Surrogate-model predictions for real and hypothetical materials (not first-principles results).

We ran ML-r2SCAN+U on Fe3(BO3)F3 (P63/m, hexagonal) (300 K) and found that its kL (no isotope scattering) is 4.8 W/(m·K).

When the SnSiO4 (010) surface (Cmmm, orthorhombic) is calculated with ML-RPBE, the hydrogen adsorption energy calculated with the RPBE functional is -0.34 eV.

When La2InGaS6 (P21/c, monoclinic) (300 K) is calculated with ML-DFT-r2SCAN, the kL (no isotope scattering) is 1.56 W/(m·K).

When the Te2VGe (111) surface (Pmma, orthorhombic) is calculated with ML-DFT-r2SCAN, the WF is 4.59 eV.